Estimated by a model fitted to DFT

α-Al2O3, substitutional Cl on the O sublattice next to Ta in place of one Al atom
functional: surrogate HSE06
remark: shallow levels aren't counted
position of the -1/-2 level above the VBM: 7.54 eV

monoclinic HfO2, Sc at a site normally held by Hf and substitutional Be on the Hf site side by side
functional: surrogate HSE06
remark: shallow levels aren't counted
-1/-3 thermodynamic level (from VBM): 1.81 eV

diamond cubic Si in Fd-3m, 1NN complex of Ge at a site normally held by Si with the Si vacancy
functional: surrogate HSE06
remark: shallow levels aren't counted
ε(+1/0) referenced to the valence band edge: 0.21 eV

orthorhombic Si2N2O, H_i-Mn_i pair
functional: ML-estimated HSE06
remark: shallow levels aren't counted
0/-1 level relative to the VBM: 5.31 eV

B1 MgO, nearest-neighbour pair of one S atom in place of a host O atom and the Ni_i defect
functional: ML-HSE06
remark: shallow levels aren't counted
location of ε(+2/+1) above the valence band edge: 2.37 eV

β-gallium oxide, tin-on-gallium substitution neighboring an interstitial vanadium atom
functional: ML-HSE
remark: shallow levels aren't counted
(+2/+1) level relative to the valence band maximum: 3.52 eV

cubic BN, substitutional C on the B site in the first coordination shell of Sb occupying one B site
functional: estimated HSE06
remark: shallow levels aren't counted
ε(+1/-1) above the valence band maximum: 4.6 eV

α-quartz SiO2, complex of Te replacing an O atom and Zr on the Si site
functional: surrogate HSE06
remark: shallow levels aren't counted
position of the -1/-2 level above the VBM: 7.38 eV